ML-DFT-r2SCAN gives B2FePd5Sc2 (P4/mbm, #127) a lowest plasma frequency ω_p of 2.23 eV.
ML-DFT-r2SCAN gives Ba8IrPd3 (C222, #21) a lowest plasma frequency ω_p of 1.76 eV.
ML-DFT-r2SCAN gives AlNi13V2Zr (R-3m, #166) a lowest plasma frequency ω_p of 1.56 eV.
ML-DFT-r2SCAN gives Ga3Ta2 (Fdd2, #43) a lowest plasma frequency ω_p of 3.54 eV.
ML-DFT-r2SCAN gives Pd4SrY (Immm, #71) a lowest plasma frequency ω_p of 3.26 eV.
ML-DFT-r2SCAN predicts that Nb4NiS8 (P6_3/mmc, #194) has a lowest plasma frequency ω_p of 1.09 eV.
ML-DFT-r2SCAN predicts that Ca2Zn3 (Pnna, #52) has a lowest plasma frequency ω_p of 3.14 eV.
ML-DFT-r2SCAN predicts that V2Ga12Pd3Ru4 (P312) has a lowest plasma frequency ω_p of 1.71 eV.